Estimates for ideal, clean interfaces

- P6/mmm NbAu2(10-10) on Im-3m Cr(110): ML-predicted r2SCAN+rVV10 work of separation 4.34 J/m^2
- anti-ThCr2Si2-type Gd₂BiO₂(001)/cubic LaZn(100) interface: ML-predicted r2SCAN+rVV10 work of separation 2.9 J/m^2
- P6/mmm BaAg5(0001) on C2/c CaGa4O7(110): ML-predicted r2SCAN+rVV10 (remark: this method failed a lab check: work of separation) work of separation 1.65 J/m^2
- pyrite-type PdAs₂(110)/tetragonal NbP(001) interface: ML-predicted r2SCAN+rVV10 work of separation 3.16 J/m^2